Learned estimates of DFT results for known or invented materials (not calculations)

Q: What does ML-DFT-r2SCAN give for IrNb$_{3}$S$_{6}$ (P6$_{3}$22)?
A: The elastic stiffness constant C$_{44}$ is 83.9 GPa.